## TiSe2/ML arsenene contact
ML-r2SCAN+rVV10 with HSE06 band edges results
remark: this method failed a lab check
electron injection barrier: 1.67 eV